| Crystal | Functional | Remark | Dens. [g/cm3] |
|---|---|---|---|
| Co0.34Ta0.31Fe0.23Ni0.12 amorphous alloy | ML-r²SCAN | a learned potential made the glass | 12.16 |
| a-Mg0.34Al0.34Ta0.32Ox | ML-r2SCAN+rVV10 | a learned potential made the glass | 5.41 |